Neural-network predictions for known or invented materials:

compound	space group	system	method	remark	result
a-Ge–Te–Se (25 at.% Ge, 43 at.% Te and 32 at.% Se)	-	-	ML-r²SCAN+rVV10	a learned potential made the glass	energy of formation ΔE_f -0.05 eV/atom
MgGe₂O₅	P1̄	Li replacing Mg	ML-DFT-HSE06	further charges may be stable	(-1/0) acceptor level above the valence band 0.95 eV